A fitted model's guesses for real and hypothetical materials (not simulated directly):

[an ML model of the study of adsorption in HSE06 (starting from r2SCAN's structures)] NiCr₂O₇ (nickel dichromate) (space group P2₁, no. 4), (0 0 1) facet: adsorption energy of NH3 by HSE06 = -1.25 eV
[ML-RPBE] magnesium cobalt hydride (Mg₂Co₂H) (space group P4/mmm, no. 123), (1 0 3) facet: adsorption energy of O by RPBE = -1.43 eV
[an ML model of the study of adsorption in HSE06+D4 (starting from r2SCAN+rVV10's structures)] DyOF (space group P21/c), (001) surface: adsorption energy of CO by HSE06+D4 = -0.49 eV
[an ML model of the study of adsorption in HSE06 (starting from r2SCAN's structures)] KSc₃Sn₃ intermetallic (space group Pmmn, no. 59), (0 0 1) facet: adsorption energy of H by HSE06 = 0.09 eV
[ML-RPBE] palladium indium sulfide (Pd₇InS₂) (space group I4/mmm, no. 139), (1 0 1) facet: adsorption energy of COOH by RPBE = -0.48 eV
[ML-RPBE] PtPb₂ intermetallic (space group R3̄m, no. 166), (112̄3) facet: adsorption energy of HCOO by RPBE = -0.70 eV
[an ML model of the study of adsorption in HSE06+D4 (starting from r2SCAN's structures)] yttrium hafnium antimonide (YHfSb) (space group P4/nmm, no. 129), (2 0 3) facet: adsorption energy of H by HSE06+D4 = -1.40 eV
[ML-RPBE] strontium copper arsenide (SrCu₂As₂) (space group P4/nmm, no. 129), (0 0 1) facet: adsorption energy of N by RPBE = 1.04 eV